compound	space group	case	theory	result
HfNbNi₂	P4/mmm	-	ML-DFT (r2SCAN)	reflectance (450 nm) 46.1 %
AlPS	Pnma	-	ML-r2SCAN shifted to the HSE06 gap	efficiency of an ideal solar cell 0.5 μm thick by direct absorption 7.8 %
P2₁2₁2₁ GeF₂(101) covered by R-3m GeSb₂Te₄(0001)	-	-	ML-r2SCAN+rVV10	interface dipole -0.08 eV
SrYZn2Sn	I4mm	-	ML-DFT (r2SCAN)	formation energy with spin-orbit coupling -0.50 eV/atom
Ca₃YIr₈	P3m1	-	ML-DFT (r2SCAN)	elastic constant (C12) 145 GPa
Mg5Ag9TePd5	Pa-3	-	ML-DFT (r2SCAN)	states at the Fermi level 0.258 per eV per atom
Ti₃Mn₂W₂	C2/m	-	ML-DFT (r2SCAN)	formation energy with spin-orbit coupling -0.02 eV/atom
Sc₅Al₂Pb	P2₁/m	-	ML-DFT (r2SCAN)	unscreened plasma energy of free electrons 1.72 eV
KTiCoAs₂Pb₄S₁₁	Pmm2	-	ML-r2SCAN+rVV10	magnetisation 0.003 T
K₅Y₄Si₄O₁₆F	I-4	-	ML-DFT (r2SCAN)	size of hydrostatic d 0.00 pC/N
Y₂ZnS₄	C2/m	T = 300 K	ML-r2SCAN+rVV10	median speed (heat carriers) 2.51 km/s
CrZrTe₄	P2/m	-	ML-r2SCAN+rVV10	size of the spin polarisation at Fermi level 20.0 %